Neural-network predictions for known or invented materials

Calculations on CoCrAs2 (space group I-42d) with ML-r2SCAN yield a plasma frequency of 2.95 eV. Calculations on rhenium in aluminum at 800 K with ML-r2SCAN yield a free energy of segregation to grain boundaries of -0.29 eV. Calculations on Ni2IrSi (space group No. 69) with ML-r2SCAN yield a shear modulus of 95 GPa. Calculations on Mg4IrBi (space group No. 15) with ML-r2SCAN yield a shear modulus of 18.2 GPa. With ML-r2SCAN, we obtain for amorphous silicon aluminum strontium oxide (Si0.69Al0.21Sr0.1O1.795) (remark: a learned potential made the glass) a formation energy of -3.01 eV/atom. Calculations on melt-quenched amorphous W/In-doped HfO<sub>2</sub> (7 cation % W and 4 cation % In) with ML-r2SCAN with HSE06's shift (remark: a learned potential made the glass; this method failed a lab check) yield an estimated Tauc gap of 4.41 eV. Calculations on CdSiTeO6 (space group No. 149) with ML-r2SCAN yield an electronic permittivity of 3.56. With ML-r2SCAN, quasi-harmonic to first order, we obtain for NaBe3Se3 (space group No. 199) a mean linear thermal expansion at 300 K by r2SCAN of 21.0 10⁻⁶/K. Calculations on Lu3MgZn4 (space group No. 166) with ML-r2SCAN yield a shear modulus of 43.2 GPa. With ML-r2SCAN, we obtain for URuIr2 (space group No. 123) a shear modulus of 134 GPa. With ML-r2SCAN, we obtain for the (100) face of Bi2MnO4 (space group No. 130) a surface energy of 0.43 J/m2. Calculations on a-B-Ta-N (20 at.% Ta and 17 at.% N, balance B, mass density 2.381 g cm⁻³) with ML-r2SCAN+rVV10 (remark: a learned potential made the glass) yield a Young's modulus of 285 GPa.